Surrogate-model predictions

Nb on Zn's site next to P on O's site in crystalline InGaZnO4, with Ga and Zn ordered in rows was studied in surrogate HSE06, where its defect-pair binding energy for Nb_Zn(+3) + P_O(-1) → Nb_Zn–P_O(+2) equals 1.68 eV.